At the ML-r2SCAN level, the (103) surface of LaY2InC (space group P4/mmm) shows a surface energy of 1.2 J/m2.
According to ML-r2SCAN+U, GaAs2V3P6O24 (space group P1) has a hole effective mass of 24 m_0.